Machine-learning estimates, not calculations

formula	symmetry	case	theory	result
HfO$_{2}$	Pca2$_{1}$, no. 29	Fe–Sc complex (Fe$_\text{Hf}$–Sc$_\text{Hf}$)	surrogate DFT-HSE06	binding energy (positive if they attract) (Fe_Hf(+1) + Sc_Hf(-1) → Fe_Hf–Sc_Hf(0)) 0.3 eV
2H-WS$_{2}$	P6$_{3}$/mmc, no. 194	Se–Cl complex (Se$_\text{S}$–Cl$_\text{i}$)	surrogate DFT-HSE06	binding energy (positive if they attract) (between neutral defects) 0.06 eV
bixbyite In$_{2}$O$_{3}$	-	F–Na complex (F$_\text{O}$–Na$_\text{i}$)	estimated DFT-HSE06	binding energy (positive if they attract) (between neutral defects) -0.33 eV
zinc-blende ZnS	F-43m	Si on Zn's site next to interstitial H	ML-predicted DFT-HSE06	binding energy (positive if they attract) (Fermi level at the conduction band's bottom) 0.02 eV
ceria (CeO2)	Fm-3m	C on Ce's site next to interstitial Cu	estimated DFT-HSE06	binding energy (positive if they attract) (C_Ce(+2) + Cu_i(+2) → C_Ce–Cu_i(+4)) 1.06 eV
rutile SnO$_{2}$	P4$_{2}$/mnm, no. 136	Mg–vacancy complex (Mg$_\text{Sn}$–Vac$_\text{O}$)	surrogate DFT-HSE06	binding energy (positive if they attract) (between neutral defects) 5.06 eV
wurtzite ZnO	P6$_{3}$mc, no. 186	P–Sn complex (P$_\text{Zn}$–Sn$_\text{Zn}$)	surrogate DFT-HSE06	binding energy (positive if they attract) (P_Zn(+3) + Sn_Zn(+2) → P_Zn–Sn_Zn(+5)) -2.17 eV
quartz (SiO$_{2}$)	P3$_{2}$21, no. 154	C–Si complex (C$_\text{O}$–Si$_\text{O}$)	surrogate DFT-HSE06	binding energy (positive if they attract) (C_O(0) + Si_O(+1) → C_O–Si_O(+1)) 4.68 eV
fluorite CaF$_{2}$	-	Ag–Hf complex (Ag$_\text{Ca}$–Hf$_\text{Ca}$)	estimated DFT-HSE06	binding energy (positive if they attract) (between neutral defects) 6.43 eV
wurtzite AlN	P63mc	Na on Al's site next to Si on Al's site	estimated DFT-HSE06	binding energy (positive if they attract) (Na_Al(-1) + Si_Al(+1) → Na_Al–Si_Al(0)) 0.89 eV
ordered Hf$_{0.5}$Zr$_{0.5}$O$_{2}$	Pc, no. 7	Li–vacancy complex (Li$_\text{Zr}$–Vac$_\text{Zr}$), compositionally ordered alloy	ML-DFT-HSE06	binding energy (positive if they attract) (Li_Zr(-1) + v_Zr(-1) → Li_Zr–v_Zr(-2)) 1.37 eV
beta-Ga2O3	C2/m	Li on Ga's site next to Nb on Ga's site	ML-DFT-HSE06	binding energy (positive if they attract) (Li_Ga(-2) + Nb_Ga(+2) → Li_Ga–Nb_Ga(0)) 2.11 eV